Neither calculated nor measured, every value below is a machine-learned model's estimate of what the named method would find. Some random noise has been added.

Checked the ML-estimated DFT (r2SCAN) interfacial work of separation for the Rh(001)/HfO₂(101) (tetragonal zirconia type) junction incorporating C impurities at 7.4e14 cm⁻² (remark: not checked against measurements) and got 0.7 J/m².
The value we adopt for the ML-estimated r2SCAN+rVV10 work of separation after relaxation of TiN(001) on MnP-structured PtSi(111) with 0.20 ML of B trapped beneath the film (remark: this method has passed no lab check, and failed one on pairs that react) is 2.29 J/m².
Within the ML-estimated hybrid DFT (HSE06) approximation, the binding energy (positive if they attract) (between neutral defects) for Au at an interstitial site complexed with C incorporated on the O sublattice (Au_i–C_O) in ceria (ceric oxide) takes the value 1.3 eV.
For the relaxed work of adhesion for Sb(0001) in contact with ζ-Fe2N-structured W₂C(111) across an interface containing a sheet density of 7.5e14 C atoms per cm² (remark: not checked against measurements), the ML-estimated DFT (r2SCAN) value is about 0.37 J/m².
The ML-estimated DFT (r2SCAN) number for the best-site segregation energy (interface minus semiconductor interior) of the a-Ga₂O₃/Si(100) interface with an extra Ni atom between lattice sites (remark: an idealized interface; a learned potential made the glass) is -0.4 eV.
If you need the interfacial segregation energy (energy at the preferred interface site, taking the semiconductor interior as zero) for Be on the Si sublattice at the interface of Si(100) with an overlayer of a-Hf₂La₂O₇ (remark: an idealized interface; a learned potential made the glass), ML-estimated DFT (r2SCAN) gives -0.9 eV.
The ML-estimated r2SCAN+rVV10 prediction for the relaxed film-substrate work of separation of the Ir(111)/HfO₂(110) (polar orthorhombic hafnia type) boundary decorated with C at 13.7 atoms per nm² (remark: this method failed a lab check: a work of adhesion's change between two substrates) is 1.6 J/m².
Within ML-estimated hybrid DFT (HSE06), the binding energy (positive if they attract) (between neutral defects) for H on O's site next to interstitial Ag in cubic Y2O3 (Ia-3) comes to 2.70 eV.
Estimated work of adhesion (energy per area to part the interface into relaxed surfaces, leaving the impurity where the energy is lower) for the Au(001)/Si-ended FeSi-structured CoSi(111) boundary decorated with Mn at 0.88 monolayer coverage (remark: this method has passed no lab check, and failed one on pairs that react) (ML-estimated r2SCAN+rVV10): 3.28 J/m².
